Surrogate-model predictions for materials that may not exist:

monoclinic ScZrDyF10 (Cc, monoclinic) by ML-HSE06 (remark: 4f levels left out) → estimated electronic band gap 8.62 eV
MoAl31Bi16As16 (C2) by ML-r2SCAN+rVV10 → B0 60 GPa
orthorhombic Hf3O3N2 (131) (Cmc2_1, orthorhombic) by an ML model of the study of adsorption in HSE06+D4 (starting from r2SCAN's structures) → adsorption energy ΔE_S calculated with HSE06+D4 -0.30 eV
tetragonal Th13Ni2O24 (P4/mmm, tetragonal), neutral oxygen vacancy, in the oxygen-rich limit by ML-r2SCAN → formation energy E_f 6.39 eV
monoclinic Na2Ba4O10 (10-2) (C2/m, monoclinic) by ML-r2SCAN → surface energy 0.39 J/m²
tetragonal RuMgSbO6 (P4_2nm, tetragonal) by ML-r2SCAN → optical permittivity ε_opt 6.72
BaAs8 (P-1), Ge on As's site by ML-r2SCAN with HSE06 band edges (remark: further charges may be stable) → (0/1−) CTL above the VBM 0.06 eV
non-crystalline titanium scandium oxide (Sc/(Ti+Sc) = 0.11) by ML-r2SCAN with HSE06's shift (remark: a learned potential made the glass; this method failed a lab check) → estimated Tauc-plot optical bandgap 4.05 eV
cubic Ca (Fm-3m, cubic), As at infinite dilution by ML-r2SCAN → enthalpy of dissolution of the solute from its elemental form -2.26 eV
orthorhombic IrRhCrMo (Pmmm, orthorhombic) by ML-r2SCAN → shear modulus G 151 GPa
amorphous Sb35Ge29S12Al24 by ML-r2SCAN+rVV10 (remark: a learned potential made the glass) → mass density 4.82 g/cm3
orthorhombic Ca5As2Te2 (Cmce, orthorhombic) by ML-HSE06 → estimated electronic band gap 1.85 eV
Ti3SiC2 on 3C-SiC(110) by ML-r2SCAN with HSE06 band edges (remark: this method failed a lab check) → electron injection barrier 0.44 eV
Pm-3m thallium bromide (110)/Fm-3m germanium telluride (110) junction by ML-r2SCAN+rVV10 with HSE06 band edges → valence-band edge of TlBr above that of GeTe -1.72 eV
Mg3Ru on amorphous HfO2 with 4.5 O/nm² between them by ML-r2SCAN (remark: a learned potential made the glass; this method failed a lab check) → effective work function 3.51 eV
rhombohedral Pd2CdTe6 (R-3, rhombohedral) by ML-r2SCAN+rVV10 → shear modulus G 21.5 GPa
In0.3125Ga0.6875As0.3125Sb0.6875/GaAsSb (43.75% Sb) heterostructure, strained to InAs (001) by ML-HSE06+SOC (remark: this method failed a lab check) → conduction-band edge of GaAs0.5625Sb0.4375 above that of In0.3125Ga0.6875As0.3125Sb0.6875 -0.08 eV
trigonal Mg2Rb2Si2O7 (P-31m, trigonal) by ML-r2SCAN → optical permittivity ε_opt 2.86
rhombohedral In2CaAs2 (01-12) (R-3m, rhombohedral), from the bulk band edges by ML-r2SCAN+rVV10 → ionization energy 3.16 eV
non-crystalline Mg-Si-O-N (cation ratio Mg:Si = 66:34, N/(N+O) = 0.33) by ML-r2SCAN+rVV10 (remark: a learned potential made the glass) → formation energy per atom -2.33 eV per atom
rhombohedral NpY3Na3Se6S2 (0001) (R-3m, rhombohedral) by ML-r2SCAN+rVV10 → surface energy 0.46 J/m²
ZnSnSbP (Cc) by ML-r2SCAN → electronic part of the relative permittivity at the r²SCAN level 14.4
amorphous SiO2/HfO2 stack with an oxide layer whose cations are 50% molybdenum and 50% lanthanum by ML-r2SCAN (remark: a learned potential made the glass; this method failed a lab check; the HfO2 is largely crystalline) → ΔVT -0.439 V
kesterite SnBeCu2Se4, indium on the tin site by ML-r2SCAN with HSE06 band edges (remark: further charges may be stable) → (0/1−) CTL above the VBM 0.03 eV